Values estimated by a neural network (not simulated directly).

compound, space group, method, me* [m₀]
N3Na3U, Pm-3m, ML-r²SCAN, 2.7
AuBr8In5, P-42m, ML-r2SCAN+rVV10, 0.6